Source of all values: a machine-learned model estimating the named method's output, not calculations or measurements. Some random noise has been added.

Within the surrogate HSE06 approximation, the Eb for neutral defects (positive means attraction) for Na_Ge–B_i in α-germanium takes the value 3.8 eV.
We report the surrogate HSE06 binding energy (positive if they attract) (between neutral defects) for Br on Si's site next to S on Si's site in diamond cubic Si (Fd-3m) as 2.7 eV.
For the N_Si-W_i complex in zinc-blende Si0.5Ge0.5 (an ordered alloy), the surrogate HSE06 binding energy (positive if they attract) (between neutral defects) is about 2.3 eV.
What does surrogate HSE06 give for the association energy (neutral pair from neutral constituents, energy released on pairing) of the complex formed by the Zr interstitial and a Si monovacancy in zinc blende SiGe (F$\bar{4}$3m, no. 216, an ordered alloy)? 2.7 eV.
Within the surrogate HSE06 approximation, the capture energy (drop in energy on adding one neutral interstitial to the neutral cluster) for silicon (Si) containing one vanadium atom in an interstitial position attached to a vacancy with one In on neighbouring lattice sites takes the value about 2.1 eV.
[surrogate HSE06] The attachment energy (one extra neutral interstitial joining a neutral cluster, positive if bound) for one Ti atom in an interstitial position attached to a complex of one vacancy and three Sn on adjoining lattice sites in diamond cubic Si (Fd-3m) is about 1.5 eV.
For the boron-iron pair (B_Ge–Fe_i) in zinc-blende SiGe (atomically ordered alloy), we find the surrogate HSE06 binding energy (positive if they attract) (between neutral defects) to be 1.08 eV.
The surrogate HSE06 data give the complex binding energy (neutral defects, positive = bound) for the F–Ti complex (F_{i}–Ti_{Si}) in diamond cubic Si as 1.3 eV.
With surrogate HSE06, the pair binding energy for neutral pair from neutral constituents (energy cost of separating the pair) for C on Si's site next to Pd on Si's site in diamond cubic Si (Fd-3m) is 0.43 eV.
